At the ML-r2SCAN+rVV10 level, Sc3Zn2AgTe5Se2 in C2/m shows a bulk modulus K of 49.1 GPa.
At the ML-r2SCAN+rVV10 level, the cesium lithium iodide CsLi2I3 in Cmcm, #63 shows a bulk modulus K of 14.4 GPa.
At the ML-r2SCAN+rVV10 level, Zr5ZnTm2 intermetallic in Pnma, #62 shows a bulk modulus K of 81 GPa.
At the ML-DFT-r2SCAN level, HfN8Si5 in C2/m, #12 shows a bulk modulus K of 209 GPa.
According to ML-DFT-r2SCAN, the zirconium manganese cobalt silicide ZrMnCoSi2 in I-4m2, #119 has a bulk modulus K of 161 GPa.
According to ML-DFT-r2SCAN, the lithium iron germanide LiFe2Ge in C2/c, #15 has a bulk modulus K of 94 GPa.
According to ML-DFT-r2SCAN, the calcium iron niobium sulfide Ca2FeNbS6 in P21/c, #14 has a bulk modulus K of 74 GPa.
According to ML-DFT-r2SCAN, GeNi3Si5 in P3m1, #156 has a bulk modulus K of 156 GPa.